Rough figures, taken from calculations and perturbed at random

Task: estimate the approximate HSE06 result for C on O's site next to Ge on Si's site in α-quartz SiO2 (remark: C_O–Ge_Si(+3) can rearrange into a lower defect; C_O–Ge_Si(+3) has rearranged away from the named sites; C_O–Ge_Si(+3) may not be converged; C_O–Ge_Si(+2) has rearranged away from the named sites; C_O–Ge_Si can rearrange into a lower defect; the host may rearrange around C_O–Ge_Si(+3)).
Answer: ε(+3/+2) measured down from the conduction band edge 7.4 eV